Values estimated by a neural network for known or invented materials (not simulated directly)

With ML-r²SCAN with hybrid band edges, we obtain for a film of Ga0.6Th0.4O1.7 on 4H-SiC (remark: a learned potential made the glass; this method failed a lab check) a ΔEc (Ga0.6Th0.4O1.7 relative to 4H-SiC) of 0.0 eV.
With ML-r²SCAN with hybrid band edges, we obtain for a film of Dy0.7Ga0.3O1.5 on InAs (remark: a learned potential made the glass; this method failed a lab check; 4f levels left out) a ΔEc (Dy0.7Ga0.3O1.5 relative to InAs) of 2.8 eV.
With ML-r²SCAN with hybrid band edges, we obtain for a film of Mg0.8Ta0.2O1.3 on 1L-WS2 (remark: a learned potential made the glass; this method failed a lab check) a ΔEc (Mg0.8Ta0.2O1.3 relative to WS2) of 2.6 eV.
With ML-r²SCAN with hybrid band edges, we obtain for a film of In0.9Nb0.1O1.6 on 4H-SiC (remark: a learned potential made the glass; this method failed a lab check) a ΔEc (In0.9Nb0.1O1.6 relative to 4H-SiC) of -1.8 eV.
With ML-r²SCAN with hybrid band edges, we obtain for a film of Ti0.3Si0.7O2 on 3C-SiC (remark: a learned potential made the glass; this method failed a lab check) a ΔEc (Si0.7Ti0.3O2 relative to 3C-SiC) of 2.1 eV.
Calculations on amorphous LuPO4 on SiGe3 with ML-r²SCAN with hybrid band edges (remark: a learned potential made the glass; this method failed a lab check) yield a ΔEc (LuPO4 relative to SiGe3) of 3.7 eV.
With ML-r²SCAN with hybrid band edges, we obtain for a film of Sr0.7Ho0.3O0.99N0.11 on Ge (remark: a learned potential made the glass; this method failed a lab check; 4f levels left out) a ΔEc (Sr0.7Ho0.3O0.99N0.11 relative to Ge) of 1.6 eV.
With ML-r²SCAN with hybrid band edges, we obtain for a film of NbBO4 on InAs (remark: a learned potential made the glass; this method failed a lab check) a ΔEc (NbBO4 relative to InAs) of 2.4 eV.
With ML-r²SCAN with hybrid band edges, we obtain for a film of Zr0.7Nb0.3O1.31N0.56 on 1L-WS2 (remark: a learned potential made the glass; this method failed a lab check) a ΔEc (Zr0.7Nb0.3O1.31N0.56 relative to WS2) of 0.4 eV.
Calculations on a film of LaNO4 on GaN with ML-r²SCAN with hybrid band edges (remark: a learned potential made the glass; this method failed a lab check) yield a ΔEc (LaNO4 relative to GaN) of 1.8 eV.
With ML-r²SCAN with hybrid band edges, we obtain for a film of Si0.9B0.1O1.19N0.51 on 1L-MoS2 (remark: a learned potential made the glass; this method failed a lab check) a ΔEc (Si0.9B0.1O1.19N0.51 relative to MoS2) of 2.8 eV.
With ML-r²SCAN with hybrid band edges, we obtain for amorphous Ta0.9Zr0.1O1.49N0.64 on GaN (remark: a learned potential made the glass; this method failed a lab check) a ΔEc (Ta0.9Zr0.1O1.49N0.64 relative to GaN) of 0.6 eV.
Calculations on a film of AlN0.27O1.09 on Si with ML-r²SCAN with hybrid band edges (remark: a learned potential made the glass; this method failed a lab check) yield a ΔEc (Al1O1.09N0.27 relative to Si) of 1.3 eV.
Calculations on a film of Ge0.6Al0.4O1.8 on 1L-MoS2 with ML-r²SCAN with hybrid band edges (remark: a learned potential made the glass; this method failed a lab check) yield a ΔEc (Ge0.6Al0.4O1.8 relative to MoS2) of 1.0 eV.
With ML-r²SCAN with hybrid band edges, we obtain for a film of Sn0.8Al0.2O1.9 on 1L-WS2 (remark: a learned potential made the glass; this method failed a lab check) a ΔEc (Sn0.8Al0.2O1.9 relative to WS2) of -1.5 eV.
With ML-r²SCAN with hybrid band edges, we obtain for a film of P2O5 on InAs (remark: a learned potential made the glass; this method failed a lab check) a ΔEc (P2O5 relative to InAs) of 5.1 eV.
With ML-r²SCAN with hybrid band edges, we obtain for amorphous B0.8Ti0.2O1.37N0.15 on GaN (remark: a learned potential made the glass; this method failed a lab check) a ΔEc (B0.8Ti0.2O1.37N0.15 relative to GaN) of 2.3 eV.
Calculations on amorphous Si0.7Y0.3O1.59N0.18 on GaN with ML-r²SCAN with hybrid band edges (remark: a learned potential made the glass; this method failed a lab check) yield a ΔEc (Si0.7Y0.3O1.59N0.18 relative to GaN) of 3.1 eV.
Calculations on amorphous Al0.9Nd0.1O1.5 on monolayer MoSe2 with ML-r²SCAN with hybrid band edges (remark: a learned potential made the glass; this method failed a lab check; 4f levels left out) yield a ΔEc (Al0.9Nd0.1O1.5 relative to MoSe2) of 2.0 eV.
Calculations on a film of Be0.7La0.3O1.15 on 1L-MoS2 with ML-r²SCAN with hybrid band edges (remark: a learned potential made the glass; this method failed a lab check) yield a ΔEc (Be0.7La0.3O1.15 relative to MoS2) of 3.8 eV.
With ML-r²SCAN with hybrid band edges, we obtain for a film of La2O3 on 1L-MoTe2 (remark: a learned potential made the glass; this method failed a lab check) a ΔEc (La2O3 relative to MoTe2) of 3.2 eV.
Calculations on a film of Mg0.5Y0.5O1.07N0.12 on GaN with ML-r²SCAN with hybrid band edges (remark: a learned potential made the glass; this method failed a lab check) yield a ΔEc (Mg0.5Y0.5O1.07N0.12 relative to GaN) of 1.0 eV.
With ML-r²SCAN with hybrid band edges, we obtain for a film of Zr0.7Sr0.3O1.24N0.31 on 1L-WSe2 (remark: a learned potential made the glass; this method failed a lab check) a ΔEc (Zr0.7Sr0.3O1.24N0.31 relative to WSe2) of 2.2 eV.
With ML-r²SCAN with hybrid band edges, we obtain for a film of Dy0.8Si0.2O1.6 on InP (remark: a learned potential made the glass; this method failed a lab check; 4f levels left out) a ΔEc (Dy0.8Si0.2O1.6 relative to InP) of 2.7 eV.
Calculations on amorphous Ti0.8La0.2O1.63N0.18 on SiGe with ML-r²SCAN with hybrid band edges (remark: a learned potential made the glass; this method failed a lab check) yield a ΔEc (Ti0.8La0.2O1.63N0.18 relative to SiGe) of 0.7 eV.
Calculations on amorphous Ge0.8Ga0.2O1.9 on monolayer MoTe2 with ML-r²SCAN with hybrid band edges (remark: a learned potential made the glass; this method failed a lab check) yield a ΔEc (Ge0.8Ga0.2O1.9 relative to MoTe2) of -0.1 eV.
With ML-r²SCAN with hybrid band edges, we obtain for a film of La0.8Al0.2O1.5 on InAs (remark: a learned potential made the glass; this method failed a lab check) a ΔEc (La0.8Al0.2O1.5 relative to InAs) of 3.5 eV.
With ML-r²SCAN with hybrid band edges, we obtain for amorphous Hf0.7Al0.3O1.35N0.34 on GaN (remark: a learned potential made the glass; this method failed a lab check) a ΔEc (Hf0.7Al0.3O1.35N0.34 relative to GaN) of 1.5 eV.
Calculations on a film of GaInO3 on InAs with ML-r²SCAN with hybrid band edges (remark: a learned potential made the glass; this method failed a lab check) yield a ΔEc (GaInO3 relative to InAs) of 0.5 eV.
With ML-r²SCAN with hybrid band edges, we obtain for a film of Ge0.3Zr0.7O2 on AlGaAs2 (remark: a learned potential made the glass; this method failed a lab check) a ΔEc (Zr0.7Ge0.3O2 relative to AlGaAs2) of 0.9 eV.
With ML-r²SCAN with hybrid band edges, we obtain for amorphous Sr0.8Hf0.2O1.2 on Si (remark: a learned potential made the glass; this method failed a lab check) a ΔEc (Sr0.8Hf0.2O1.2 relative to Si) of 1.1 eV.
Calculations on a film of Hf0.6Tb0.4O1.8 on AlGaAs2 with ML-r²SCAN with hybrid band edges (remark: a learned potential made the glass; this method failed a lab check; 4f levels left out) yield a ΔEc (Hf0.6Tb0.4O1.8 relative to AlGaAs2) of 1.3 eV.